Estimated by a model fitted to DFT

wurtzite ZnO, vacancy of Zn next to interstitial F
functional: estimated HSE06
binding energy, neutral complex from neutral partners: 2.05 eV

monoclinic HfO2, Na_Hf-Be_i pair
functional: ML-HSE06
remark: shallow levels aren't counted
energy of the +1/-1 transition above the valence band top: 1.03 eV

β-Si3N4, vacancy-assisted C on N sites (with V_N) in the 0 charge state
functional: ML-estimated HSE06
migration barrier: 5.18 eV

In0.5Ga0.5As, with In and Ga in alternate (001) planes (the real alloy is mostly random), Ti on interstitial sites with charge +4
functional: estimated r2SCAN
diffusion barrier: 1.53 eV

silicon, substitutional Al on the Si sublattice next to a Na_i interstitial
functional: ML-estimated HSE06
energy released by the reaction Al_Si(-1) + Na_i(+1) → Al_Si–Na_i(0): 0.57 eV

quartz (SiO2) (space group P3221), complex of substitutional Br on the O sublattice and an extra, interstitial O atom
functional: estimated HSE06
binding energy (positive if they attract) (between neutral defects): 4.15 eV

ZrO2, S interstitial with charge 0, monoclinic
functional: surrogate r2SCAN
hopping barrier for long-range diffusion: 1.75 eV

zinc-blende GaAs, single H interstitial with substitutional Re on the Ga site as its nearest neighbour
functional: ML-predicted HSE06
binding energy for E_F pinned at the conduction band's bottom: 0.61 eV

quartz-type GeO2, C_i^-2
functional: ML-estimated HSE06
migration energy: 1.93 eV

3C-SiC, Cu_i-Li_i complex
functional: surrogate HSE06
complex binding energy, Cu_i(-1) + Li_i(+1) → Cu_i–Li_i(0): 1.01 eV

wurtzite GaN (space group P63mc), Fe on Ga's site next to Si on N's site
functional: surrogate HSE06
remark: shallow levels aren't counted
ε(+3/+2) measured down from the conduction band edge: 2.82 eV

tetragonal SrTiO3 (space group I4/mcm), single O vacancy and substitutional Mo on the Ti site on neighbouring sites
functional: ML-HSE06
binding energy with the Fermi level at mid-gap: -0.11 eV

α-Al2O3, Si atom occupying an O site next to a H atom at an interstitial site
functional: ML-estimated HSE06
remark: shallow levels aren't counted
E(+5/+3) − E_VBM: 1.87 eV

HfZrO4 (space group Pc), B replacing a Hf atom next to substitutional F on the O sublattice, an ordered alloy
functional: ML-estimated HSE06
remark: shallow levels aren't counted
position of the +1/0 level above the VBM: 0.88 eV

rutile SnO2 (space group P42/mnm), nearest-neighbour pair of an extra O atom between lattice sites and substitutional Ti on the Sn site
functional: ML-predicted HSE06
remark: shallow levels aren't counted
depth of the 0/-2 level below the CBM: 0.09 eV

wurtzite AlN, Sn at a site normally held by Al and substitutional Sc on the Al site side by side
functional: ML-estimated HSE06
pair binding energy at total charge +1: -0.02 eV

monoclinic Ga2O3, complex of a Na_Ga substitution and a Sc atom occupying a Ga site
functional: estimated HSE06
remark: shallow levels aren't counted
transition level above valence band (-1/-2): 1.4 eV

zinc-blende BAs, In on B's site next to Nb on B's site
functional: ML-estimated HSE06
remark: shallow levels aren't counted
transition level below conduction band (+1/0): 0.73 eV

germanium, Ta at a site normally held by Ge with interstitial C as its nearest neighbour
functional: surrogate HSE06
energy lowering upon pairing, Ta_Ge(+1) + C_i(-1) → Ta_Ge–C_i(0): 0.94 eV

GaP (space group F-43m), vacancy-mediated Mn_Ga (V_Ga partner) with charge -3, zinc-blende
functional: estimated r2SCAN
migration barrier: 2.08 eV

bixbyite In2O3, Mo_In substitutional defect and a single Si atom replacing In side by side
functional: ML-estimated HSE06
fixed-charge binding energy for Mo_In(+3) + Si_In(+1) → Mo_In–Si_In(+4): -0.2 eV

BN (space group P63/mmc), migration of interstitial K, hexagonal, charge +1
functional: surrogate r2SCAN
migration barrier: 0.27 eV